Read every value below as a machine-learned estimate of what the stated method would give, not as a calculation or measurement. Some random noise has been added.

For a vacancy whose nearest neighbours include one N and three Se in diamond cubic silicon (Fd-3m, no. 227), the ML-HSE06 overall cluster binding energy (all species neutral, positive when more stable than the fully separated parts) is 10.80 eV.
Based on ML-HSE06, the binding energy (positive if they attract) (between neutral defects) for a copper–beryllium defect pair (CuSi–BeSi) in zincblende GeSi (F-43m, ordered alloy) is estimated at 0.36 eV.
Within the ML-HSE06 approximation, the binding energy (positive if they attract) (between neutral defects) for the As_Si-Hf_i associate in Si-I takes the value 0.2 eV.
For As at a substitutional site complexed with an interstitial vanadium atom in diamond-cubic germanium, the ML-HSE06 pairing energy for neutral defects (> 0 is attractive) is 0.7 eV.
Applied to a single Mn interstitial attached to a cluster of three S substituted next to a vacancy in Ge (remark: all defects neutral), ML-HSE06 gives the stepwise interstitial binding energy as about 2.4 eV.
Method: ML-HSE06; property: E_bind (neutral pair from neutral constituents, energy released on pairing); structure: substitutional As paired with substitutional Cd in Ge; value: 1.9 eV.
Evaluating the trapping energy (energy released when the neutral cluster binds one more neutral interstitial) for the vacancy-centred C3V cluster in diamond cubic Si (Fd3̄m) with interstitial Co attached with ML-HSE06 gives about 2.5 eV.
Estimated association energy (neutral defects, energy cost of separating the pair) for a zirconium interstitial paired with a gold interstitial in α-Ge (ML-HSE06): about 1.70 eV.
Our ML-HSE06 estimate of the binding energy (positive if they attract) (between neutral defects) for the Sc–Cu complex (Sc_Si–Cu_i) in diamond cubic Si (Fd-3m) is about 3.0 eV.
ML-HSE06 | a single N interstitial added to a complex of one vacancy and three Bi on adjoining lattice sites in diamond cubic Si (Fd-3m) | incremental binding energy (separate cluster and interstitial minus the combined complex, all neutral) | 2.4 eV
This section concerns a single Au interstitial added to the ZnV cluster in diamond-cubic Ge, whose sequential binding energy (energy with which the preformed neutral cluster holds one further neutral interstitial) in ML-HSE06 is 4.44 eV.
For the binding energy (positive if they attract) (between neutral defects) of Nb on Si's site next to S on Si's site in zinc-blende SiGe (F-43m, an ordered alloy), ML-HSE06 yields about 0.90 eV.
ML-HSE06 cumulative binding energy for a vacancy whose nearest neighbours include three Sb and one Zn in Si (remark: all defects neutral): about 6.79 eV.
ML-HSE06 predicts the neutral-interstitial binding energy for the S2V complex in α-germanium after capturing one Mo atom in an interstitial position to be about 2.28 eV.
Applied to the Fe_i defect held at a dopant-vacancy complex of composition BeV in germanium, ML-HSE06 gives the interstitial binding energy (relative to the existing neutral cluster and a distant neutral interstitial, positive if bound) as 3.23 eV.
We report the ML-HSE06 vacancy-dopant cluster binding energy (amount by which the neutral cluster lies below all its isolated neutral parts) for a monovacancy with one Al and two Be substituted in its first shell in Si-I as 3.98 eV.
For the Ni–Fe complex (Ni_Si–Fe_i) in zinc-blende SiGe (F-43m, ordered mixed crystal), the ML-HSE06 binding energy (positive if they attract) (between neutral defects) is about 1.8 eV.
